ML-r²SCAN gives LaCu3Zn2 (space group Cmcm) a predicted band-gap energy (incl. SOC) of 0.00 eV.

ML-r2SCAN+rVV10 predicts that tetragonal Pt2Si(101) on top of tetragonal BaTiO3(100) has a dipole-induced potential shift at the interface of 0.49 eV.